| Formula | Symmetry | Theory | Formation energy per atom [eV per atom] |
|---|---|---|---|
| Sr8GaAl11O24Te2 | P-4 | ML-DFT (r2SCAN) | -3.14 |
| Si15CS32 | I-4, no. 82 | ML-vdW-DF3-opt2 | -0.55 |
| BeCdS2 | P212121, no. 19 | ML-hybrid DFT (HSE06) | -0.91 |
| Al5In | P4/mmm, no. 123 | ML-DFT (r2SCAN) | 0.10 |
| Pd8Cu2Ti8Mg3Y9 | R32, no. 155 | ML-DFT (r2SCAN) | -0.44 |
| Au2CuO4 | P21/c, no. 14 | ML-r²SCAN+U | -0.38 |
| HfLi2BaP4H2 | P-4, no. 81 | ML-DFT (r2SCAN) | -0.75 |
| HfZr2AlV5Si | I4/mmm | ML-DFT (r2SCAN) | -0.30 |
| SrBaSiO4 | P21/c, no. 14 | ML-r²SCAN+U+rVV10 | -3.37 |
| Ti3C2Nb | P-3m1, no. 164 | ML-DFT (LDA) | -0.67 |
| RhTiCoTa | Pmmm, no. 47 | ML-DFT (r2SCAN) | -0.44 |
| C6H12N2O7Te | P-1, no. 2 | ML-r²SCAN+rVV10 | -0.63 |
| Be4IrTi | F-43m, no. 216 | ML-DFT (r2SCAN) | -0.62 |
| VBiS2 | P-1, no. 2 | ML-DFT (r2SCAN) | -0.83 |
| Sr2NiRhCu2 | P-4m2 | ML-DFT (r2SCAN) | -0.05 |
| Dy3YO6 | C2, no. 5 | ML-r²SCAN+rVV10 | -3.92 |